crystal	symmetry	case	theory	remark	result
LuPdB	F-43m	(110) surface	ML-r²SCAN+rVV10	-	work function φ 3.48 eV
P2/c GdTaO4(010) on P63mc CdS(10-10)	-	-	ML-r²SCAN+rVV10 with HSE06 band edges	4f levels left out	VBO (GdTaO4 − CdS) -2.09 eV
Au3Co2RuPt3 intermetallic	Cm	-	ML-DFT (r2SCAN)	-	Drude plasma energy ħΩ_p 4.26 eV
bilayer CdSeO3(H2O)	-	-	ML-r²SCAN+rVV10	this method failed a lab check	work of separation W_sep 0.256 J m-2
Ca8NiAu5 intermetallic	I-4	-	ML-DFT (r2SCAN)	-	Drude plasma energy ħΩ_p 2.55 eV
hexagonal Ti (10-10)/cubic RuAl (100) stack	-	-	ML-r²SCAN+rVV10	this method failed a lab check	W_sep 6.77 J m-2
BaTiO3/CaTiO3 on KTaO3(001)	-	-	an ML model of a dielectric-dependent hybrid + SOC	this method failed a lab check	VBO (BaTiO3 − CaTiO3) 0.19 eV
glassy silicon boron germanium oxide (B/(Si+B+Ge) = 0.13, Ge/(Si+B+Ge) = 0.12)	-	-	ML-r²SCAN with HSE06's shift	a learned potential made the glass; this method failed a lab check	estimated optical gap E_opt from Tauc extrapolation 6.60 eV
tetragonal Zr2Si (101) on orthorhombic BaMgF4 (010)	-	-	ML-r²SCAN+rVV10 with HSE06 band edges	this method failed a lab check	Schottky barrier to the conduction band 1.78 eV
K0.5Na0.5SbO3/AgTaO3 on LSAT(001)	-	-	an ML model of a dielectric-dependent hybrid + SOC	this method failed a lab check	CBO (AgTaO3 − K0.5Na0.5SbO3) 1.80 eV
TiS3 monolayer on an Al (100) electrode	-	-	ML-r²SCAN+rVV10 with HSE06 band edges	this method failed a lab check	Schottky barrier to the conduction band 0.10 eV
F1 La1 Se2 Sr1	P4/nmm	interstitial F diffusion, ion charge: -1, path: the easiest	ML-HSE06 on a learned potential's paths	-	activation barrier for hopping 0.45 eV
Sc16Co6Au3 intermetallic	Pmmm	-	ML-DFT (r2SCAN)	-	electrical resistivity at 300 K 162 micro-ohm cm
Sn (elemental tin)	I4/mmm	isolated P impurity	ML-DFT (r2SCAN)	-	enthalpy of dissolution of the solute from its elemental form 0.67 eV
amorphous Sn61Si39 oxide	-	-	ML-r²SCAN+rVV10	a learned potential made the glass	formation energy -2.15 eV/atom
a-Al0.7P0.3O0.91N0.39 on 4H-SiC	-	-	ML-r²SCAN with hybrid band edges	a learned potential made the glass; this method failed a lab check	conduction-edge offset (Al0.7P0.3O0.91N0.39 relative to 4H-SiC) 1.58 eV
Ba7Na8CaSi8Ag8Se32	Pc	-	ML-r²SCAN+rVV10	-	effective mass of holes 1.95 m_e
ScAuGa intermetallic	F-43m	paired Au-on-Ga and Ga-on-Au antisites, charge: 0	ML-DFT (r2SCAN)	-	defect formation energy E_form of a closely spaced antisite pair 0.57 eV
Ag1 S1 Sr1 Te2 Y1	Immm	-	ML-r²SCAN+rVV10	-	estimated electronic band gap 0.97 eV
Mg5ZnO6 (magnesium zinc oxide)	C2/m	Al-for-Zn substitution	ML-hybrid DFT (HSE06)	further charges may be stable	donor level (+1/0) above E_v 5.55 eV
R-3m NaRhO2(0001) on R-3m Bi2Te3(0001)	-	-	ML-r²SCAN+rVV10 with HSE06 band edges	-	VBO (NaRhO2 − Bi2Te3) 0.01 eV
Y3In5S12 (yttrium indium sulfide)	P2_1/m	In-on-Y antisite	ML-r²SCAN with HSE06 band edges	further charges may be stable	donor level (+1/0) above E_v 0.36 eV
K1 Lu1 Mg6 S4 Se4	P-3m1	-	ML-DFT (r2SCAN)	-	estimated electronic band gap 2.70 eV
RbLiMo3O10	Pnma	-	ML-DFT (r2SCAN)	-	electron effective mass m* 3.1 m_e